1. Ti2NbO5N (1 0 -1) (space group P2_1/c, No. 14): ML-DFT-r2SCAN ionization potential 6.91 eV
2. BaPtWO6 (0 1 0) (space group Pmc2_1, No. 26): ML-r2SCAN+rVV10 ionization potential 5.09 eV
3. Ni5Zn2O7 (1 1 0) (space group Cmc2_1, No. 36): ML-DFT-r2SCAN ionization potential 4.99 eV
4. K3YGeOF8 (3 1 0) (space group P4/mbm, No. 127): ML-DFT-r2SCAN ionization potential 5.73 eV
5. Sr2Lu2Si2O8Te (0001) (space group R-3, No. 148): ML-DFT-r2SCAN ionization potential 5.33 eV
6. BaSnO2 (0 1 0) (space group Pbcm, No. 57): ML-DFT-r2SCAN ionization potential 4.23 eV
7. beryllium molybdate (BeMoO4) (space group P-1, No. 2), (0 1 -1) face: ML-DFT-r2SCAN ionization potential 7.96 eV
8. AgIn2SbTe2 (0 0 1) (space group I-4m2, No. 119): ML-DFT-r2SCAN ionization potential 5.18 eV
9. Cs5BaTaP4 (1 0 0) (space group Cc, No. 9): ML-r2SCAN+rVV10 ionization potential 1.84 eV
10. Na2MgTa4O8 (0 0 1) (space group P2/m, No. 10): ML-DFT-r2SCAN ionization potential 2.03 eV
11. NaSb3O8 (4 0 1) (space group C2/m, No. 12): ML-r2SCAN+rVV10 ionization potential 7.28 eV
12. ScGeBO5 (1 0 -1) (space group P1, No. 1): ML-DFT-r2SCAN ionization potential 7.30 eV
13. GaIn4Sb5 (space group I-4), (120) surface: ML-DFT-r2SCAN ionization potential 4.70 eV
14. LaSbO3 (21-31) (space group R3m, No. 160): ML-DFT-r2SCAN ionization potential 4.99 eV
15. B3 calcium monotelluride (1 1 0): ML-r2SCAN+rVV10 ionization potential 5.51 eV
16. Rb2Be5Sb4 (1 1 1) (space group Cmcm, No. 63): ML-DFT-r2SCAN ionization potential 3.52 eV
17. Li5Te2Br (1 3 0) (space group Imm2, No. 44): ML-r2SCAN+D4 ionization potential 5.16 eV
18. Lu2ZnSe4 (1 0 1) (space group Pnma, No. 62): ML-r2SCAN+rVV10 ionization potential 5.58 eV
19. SrCaI4 (space group P2/c), (011) surface: ML-r2SCAN+rVV10 ionization potential 6.69 eV
20. KTc2O4F7 (space group P2/c), (001) surface: ML-r2SCAN+rVV10 ionization potential 9.13 eV
21. ZnInAlGeN4 (2 1 1) (space group I-4, No. 82): ML-DFT-r2SCAN ionization potential 5.13 eV
22. copper(II) metasilicate (CuSiO3) (space group C2/m, No. 12), (2 0 1) face: ML-DFT-r2SCAN ionization potential 6.68 eV
23. H43C20N5O11 (1 0 1) (space group Pm, No. 6): ML-DFT-r2SCAN ionization potential 5.59 eV
24. dialuminum tritelluride (Al2Te3) (space group Imm2, No. 44), (0 0 1) face: ML-DFT-r2SCAN ionization potential 5.50 eV
25. Y2Tl9Br8Cl7 (0 0 1) (space group P2_1/c, No. 14): ML-r2SCAN+rVV10 ionization potential 6.47 eV
26. M-erbium orthotantalate (0 0 1): ML-DFT-r2SCAN (remark: 4f levels left out) ionization potential 7.43 eV
27. Ca2BeO3 (space group Cmce), (010) surface: ML-DFT-r2SCAN ionization potential 3.97 eV
28. LiAlTe2 (space group I-42d), (110) surface: ML-DFT-r2SCAN ionization potential 5.91 eV
29. RbInSnSe4 (space group I-4), (100) surface: ML-DFT-r2SCAN ionization potential 6.13 eV
30. Na2MgF4 (1 1 0) (space group P4_122, No. 91): ML-r2SCAN+rVV10 ionization potential 7.53 eV
31. Sr8BiSb3Se2 (3 0 -1) (space group C2, No. 5): ML-r2SCAN+rVV10 ionization potential 3.43 eV
32. PaSbO5 (2 0 1) (space group C2/c, No. 15): ML-DFT-r2SCAN ionization potential 6.79 eV